Rough figures, taken from calculations and perturbed at random.

The energy at the top of the highest solute-atom jump obtained with approximate DFT (r2SCAN) for vacancy-assisted diffusion of substitutional Pt on Mo sites in Mo (Im-3m, bcc) is about 0.7 eV.
Density functional theory with approximate r²SCAN+rVV10 with HSE06 band edges puts the valence band offset E_v(MgAl2Se4) − E_v(CaF2) for rhombohedral MgAl2Se4(0001) on top of α-CaF2(111) at 3.66 eV.
The pair binding energy (V_Mg^{2-} + V_Mg^{-} → (V_Mg–V_Mg)^{3-}, isolated defects minus complex) that approximate hybrid DFT (HSE06) assigns to the vacancy-vacancy pair (V_Mg–V_Mg) in rock-salt MgO is about -1.05 eV.
Note that the approximate r²SCAN with HSE06 band edges barrier height Φ_Bp for crystalline Nb3TaN4 on top of amorphous ZrO2, with 4.5 O/nm² at the interface (remark: a learned potential made the glass; doubtful) is 3.19 eV.
Question: For the P-P pair (P_Ge–P_Ge) in alpha-quartz GeO2 (remark: the host may rearrange around P_Ge–P_Ge(0)), what is the pair binding energy (neutral pair from neutral constituents, isolated defects minus complex) in approximate hybrid DFT (HSE06)? Answer: about 1.05 eV.
The short answer is that the approximate DFT (r2SCAN) E(solute at interface) − E(solute in bulk GaAs) for Cu as an interstitial at the interface of GaAs on Ge(001) (0.78×10¹⁴ per cm²) (remark: another sort of site lies lower) is -0.4 eV.
Approximate HSE06 + spin-orbit coupling predicts the valence band offset E_v(Ge0.9375Sn0.0625) − E_v(ZnSe) for the Sn0.0625Ge0.9375–ZnSe heterointerface on Ge(110) to be 1.72 eV.
The migration barrier along [0 0 1] that approximate hybrid DFT (HSE06) assigns to vacancy-assisted diffusion of substitutional C on N sites in Si2N2O (Cmc2_1, orthorhombic, neutral charge state) is about 5.74 eV.
Method: approximate DFT (r2SCAN); property: ΔE (interface interstitial minus main interface site); structure: an interstitial fluorine atom at the interface of In0.5Ga0.5As grown on (001)-oriented InP (1.43×10¹⁴ per cm²); value: -0.01 eV.
Approximate r²SCAN with HSE06 band edges predicts the barrier height Φ_Bp for Ti2N on Si(001) (remark: this method failed its lab check) to be about 0.5 eV.
Approximate DFT (r2SCAN) solute–vacancy binding energy E_b (E_b > 0 for attraction) for vacancy-assisted diffusion of substitutional Si on Ir sites in Ir (Fm-3m, fcc): 0.19 eV.
At the approximate hybrid DFT (HSE06) level, the impurity energy at the interface relative to the Si interior for Cu in an interfacial interstitial site of the Ge-on-Si(110) heterostructure (1.59×10¹⁴ per cm²) (remark: another sort of site lies lower) is 0.0 eV.
